# Values estimated by a neural network (not simulated directly)

Task: estimate the ML-r²SCAN result for BaRh3Cu2 (space group P6/mmm).
Answer: formation energy from the elements -0.05 eV atom⁻¹

Task: estimate the ML-HSE06 result for a neutral O vacancy in Na2W2O7 (space group Ima2) (O-rich).
Answer: E_f 4.32 eV

Q: What does an ML model of a dielectric-dependent hybrid + spin-orbit coupling give for the β-(AlxGa1−x)2O3 (x = 0.125)/β-Ga2O3 interface, (−201) orientation, at the in-plane lattice constant of β-AlIn0.25Ga0.75O3 (remark: this method failed a lab check)?
A: The conduction band offset (β-Ga2O3 relative to β-Al0.25Ga1.75O3) is -0.16 eV.

Q: What does ML-r2SCAN on a learned potential's paths give for Al vacancy diffusion in DyNi4Al (space group Cmmm) (path: the easiest)?
A: The activation energy for migration is 1.51 eV.

Q: What does ML-r²SCAN give for the NaPN2 (1 0 0) surface (space group I-42d)?
A: The surface energy per unit area is 1.93 J m⁻².

Task: estimate the ML-r2SCAN+rVV10 result for Hf6Zn2CdP3H21O12 (space group P1).
Answer: CBM effective mass 1.63 m_e

Q: What does ML-r2SCAN on a learned potential's paths give for Sr vacancy diffusion in Sr6In2O (space group Fm-3m) (path: the easiest)?
A: The activation energy for migration is 0.41 eV.

Q: What does ML-r2SCAN+rVV10 give for glassy 82ZnO·18SiO2 (remark: a learned potential made the glass)?
A: The mass density is 4.83 g/cm³.

Q: What does ML-r2SCAN+rVV10 give for Fm-3m ScS(100) on C2/c LiTa3O8(110) (remark: this method failed a lab check)?
A: The work of separation W_sep is 1.16 J m⁻².

Task: estimate the ML-r2SCAN+rVV10 result for glassy 62SnO2·27ZnO·11GeO2 (remark: a learned potential made the glass).
Answer: mass density 6.18 g/cm³

Q: What does ML-r2SCAN+rVV10 with HSE06 band edges give for Cr incorporated on the Hf sublattice in HfS2 (hafnium(IV) sulfide) (space group P6_3/mmc) (remark: further charges may be stable)?
A: The (+/0) defect level above the top of the valence band is 0.23 eV.

Task: estimate the ML-r2SCAN+rVV10 result for monolayer WSe2 on RhTe2.
Answer: Wad (unrelaxed) 0.32 J m⁻²

Task: estimate the ML-r²SCAN result for Zn5TeS4 (space group P3m1) (remark: without LO-TO splitting).
Answer: top zone-centre optical mode 347 cm-1

Task: estimate the ML-r2SCAN+rVV10 with HSE06 band edges result for Sb on Se's site in Rb3GePSe7 (space group P-1) (remark: further charges may be stable).
Answer: (0/−) defect level above the top of the valence band 1.44 eV

Q: What does ML-r2SCAN+rVV10 give for Ca4Mn6NiN8 (space group C2/m)?
A: The estimated energy gap is 0.00 eV.

Task: estimate the ML-r²SCAN result for amorphous Fe79Ta21 oxide (remark: a learned potential made the glass).
Answer: total dielectric constant (electronic + ionic) 16.9